Values estimated by a neural network for real and hypothetical materials (not simulated directly)

With ML-r2SCAN+U+rVV10, we obtain for Na7GeO16 [No. 21] a magnetic moment of 0.077 μB/atom.
Calculations on Ge2TeO3 [No. 35] with ML-r2SCAN+rVV10 yield a magnetic moment of 0.000 μB/atom.
Calculations on RuMn2Ba3O9 [No. 12] with ML-r2SCAN+U yield a magnetic moment of 0.002 μB/atom.
Calculations on ZrCl3 [P63/mcm] with ML-r2SCAN+U+rVV10 yield a magnetic moment of 0.000 μB/atom.